Properties predicted by machine learning for real and hypothetical materials:

Within ML-r2SCAN, melt-quenched amorphous Al₁₇Fe₄₇Ni₇Zr₂₉ (remark: a learned potential made the glass) is found to have a mass density of 6.6 g/cm^3. Within ML-GW (G0W0@r²SCAN), SrCdS₂ (space group Cmcm) is found to have a predicted band-gap energy of 3.2 eV. Within ML-r2SCAN, the (10-17) surface of Ca3Au2Al7 (space group R-3m) is found to have an electron work function of 3.6 eV. Within ML-r2SCAN, Zr2VTe (space group P4/mmm) is found to have a predicted band-gap energy of 0.0 eV. Within an ML model of a learned potential, amorphous Si60Ta22Y18 oxide is found to have a mass density of 3.9 g/cm^3. Within ML-r2SCAN, Te in the Cu matrix (T = 800 K) is found to have a free energy of solute segregation to grain boundaries of -0.9 eV. Within ML-r²SCAN+rVV10 with HSE06 band edges, CuZn(110) bonded to rock salt-type KBr(110) is found to have an n-type barrier height of 2.6 eV. Within ML-r²SCAN+rVV10, a film of orthorhombic Li₂PdO₂(001) on cubic Laves phase HfMo₂(111) (remark: this method failed a lab check) is found to have a W_sep of 3.9 J m⁻². P63/mmc Ru(0001) on Cmcm DyCl3(010), fit 2 was studied in ML-r²SCAN+rVV10 with HSE06 band edges (remark: this method failed a lab check; 4f levels left out), where its n-type barrier height equals 0.5 eV. Within ML-r²SCAN+rVV10, the (001) surface of BaIrSi2 (space group Cmcm) is found to have an electron work function of 3.3 eV. a film of trigonal TiTe₂(0001) on rhombohedral RbLaO₂(10-14) was studied in ML-r²SCAN+rVV10 with HSE06 band edges (remark: this method failed a lab check), where its n-type barrier height equals 3.9 eV. FeMnHfO₅ (space group P-1) (at 300 K) was studied in ML-r²SCAN+U, where its isotopically pure κph equals 5 W m⁻¹ K⁻¹.